Estimates for ideal, clean interfaces

estimated r²SCAN+rVV10 run on F-43m SiC(110) deposited on Cc Cu2SiS3(010) finished: work of separation = 2.1 J/m²
estimated r²SCAN+rVV10 run on Cmc21 Ag5SbS4(010) on R-3 ZnSnF6(01-12) finished: work of separation = 0.4 J/m²
estimated r²SCAN+rVV10 run on P-3m1 BaMg2Sb2(0001) deposited on P212121 ZnO2H2(010) finished: work of separation = 1.6 J/m²
estimated r²SCAN+rVV10 run on In(101)/anti-CdI2-structured Nb2C(0001) stack (remark: this method has passed no lab check, and failed one on pairs that react) finished: work of separation = 3.3 J/m²
estimated r²SCAN+rVV10 run on Im-3m Ta(110) deposited on Fm-3m Yb(100) finished: work of separation = 2.4 J/m²
estimated r²SCAN+rVV10 run on Pbcn Rh2S3(010) on Pca21 ZrO2(100) finished: work of separation = 0.6 J/m²
estimated r²SCAN+rVV10 run on R-3m Ba3V2O8(01-12) deposited on Pnma Sb2S3(100) finished: work of separation = 0.4 J/m²
estimated r²SCAN+rVV10 run on Immm K2PtS2(011) deposited on P212121 BaSiO3(001) finished: work of separation = 0.7 J/m²